A Se vacancy (V_Se) in boron monoselenide (BSe) (#160) was studied in ML-HSE06 (remark: further charges may be stable), where its transition level above valence band (0/-1) equals 1.32 eV.
A Zr-for-Y substitution (Zr_Y) in Y4Hf3O12 (#2) was studied in ML-DD-RSH-CAM (remark: further charges may be stable), where its transition level above valence band (0/-1) equals 6.82 eV.
A Co-for-Ga substitution (Co_Ga) in Ca6GaN5 (#193) was studied in ML-HSE06 (remark: further charges may be stable), where its transition level above valence band (0/-1) equals 1.34 eV.
Within ML-DD-RSH-CAM, Y on Na's site in Na2AgP (Cmcm) (remark: further charges may be stable) is found to have a transition level above valence band (0/-1) of 1.70 eV.
A H interstitial (H_i) in zinc-blende indium nitride was studied in ML-HSE06 (remark: further charges may be stable), where its transition level above valence band (0/-1) equals 1.14 eV.
Within ML-HSE06, a Mg-for-Sb substitution (Mg_Sb) in ScPtSb (#216) (remark: further charges may be stable) is found to have a transition level above valence band (0/-1) of 0.02 eV.
O vacancy in AuPO4 (C2/c) was studied in ML-DD-RSH-CAM (remark: further charges may be stable), where its transition level above valence band (0/-1) equals 4.50 eV.
A Na vacancy (V_Na) in CsNa2BO3 (#59) was studied in ML-r2SCAN with HSE06 band edges (remark: further charges may be stable), where its transition level above valence band (0/-1) equals 1.36 eV.